A machine-learned model estimated all of the following values to approximate the stated functional; they are not calculations or measurements. Some random noise has been added.

The ML-predicted r2SCAN prediction for the minimum segregation energy (interface minus semiconductor interior, at the most favourable site) of S on a host lattice site where Ni2P meets Ge(111) (remark: an idealized interface) is about -2.37 eV.
For a system consisting of a single Si atom replacing Ga immediately neighbouring P on the N sublattice in wurtzite GaN, the ML-predicted HSE06 pair binding strength (energy by which the neutral pair lies below its separate neutral constituents) is about 0.8 eV.
Estimated neutral binding energy (referenced to the two isolated neutral defects, positive if pairing is favoured) for Ag at a site normally held by Mo in the first coordination shell of one O atom adsorbed on the sheet in monolayer MoSe2 (ML-predicted HSE06): about 1.3 eV.
If you need the interfacial segregation energy for a single C interstitial in the interfacial region of amorphous Hf0.6Mg0.4O1.6/Si(001) (remark: an idealized interface; a learned potential made the glass), ML-predicted r2SCAN gives about -1.6 eV.
For the stepwise interstitial binding energy for interstitial Ti trapped by the As2V cluster in silicon (remark: all defects neutral), the ML-predicted HSE06 value is 2.4 eV.
With ML-predicted r2SCAN+rVV10, the relaxed adhesion energy (work per area to split the interface, minimized over which surface keeps the impurity) for the Mg(0001)-on-Ti2N(111) (anti-rutile structure) interface carrying 1.21 ML of S (remark: this method has passed no lab check, and failed one on pairs that react) is 2.4 J/m².
Estimated neutral binding energy (referenced to the two isolated neutral defects, positive if pairing is favoured) for the nearest-neighbour pair of S at a site normally held by O and an interstitial Cl atom in quartz-type GeO2 (ML-predicted HSE06): 0.85 eV.
For substitutional Be at the interface between Ti2In5 and Si(001) (remark: an idealized interface), ML-predicted r2SCAN gives the segregation energy (minimum dopant energy over interface sites minus its energy within the semiconductor) as -1.59 eV.
The table lists the ML-predicted HSE06 pairing energy (isolated neutral defects minus neutral pair, positive if bound) for the C_Si substitutional defect and the Fe-on-Zr substitution in adjacent positions in the ZrSiO4 (I41/amd) lattice as 1.4 eV.
Based on ML-predicted HSE06, the binding energy for a defect pair in cubic BN with a single Ag interstitial next to the C-on-B substitution (remark: all defects neutral) is estimated at 3.05 eV.
Q: What is the ML-predicted r2SCAN relaxed film-substrate work of separation for a layer of In(101) on a substrate of NaF(001) (rock salt structure) with F at an areal density of 11.3 nm^-2 sandwiched between them (remark: not checked against measurements)? A: 0.58 J/m2.
The entry for Si2N2O with C occupying one Si site sitting right next to the Zn-on-Si substitution (remark: all defects neutral) records the ML-predicted HSE06 defect-defect binding energy as 1.8 eV.
Modelling the 1NN complex of Pt substituting for B with the Cr interstitial in BN (F-43m) with ML-predicted HSE06, one finds that the binding energy (neutral pair relative to its separate neutral parts, positive if bound) is 2.0 eV.
Method: ML-predicted r2SCAN; property: relaxed film-substrate work of separation; structure: the interface between NiAl(110) and ThO2(111) (fluorite structure) containing a sheet density of 5.3e14 O atoms per cm² (remark: not checked against measurements); value: 1.12 J/m2.
ML-predicted r2SCAN predicts the relaxed work of separation (impurity left on the energetically preferred surface) for the interface between Sb(0001) and Mo-ended SrMoO3(001) (cubic perovskite structure) containing 8.8 N atoms per square nanometre (remark: not checked against measurements) to be 0.0 J/m2.
